# ML estimates for possibly hypothetical materials

ML-DFT-r2SCAN predicts that the (211) facet of Y6InAl in No. 123 has a WF of 3.20 eV.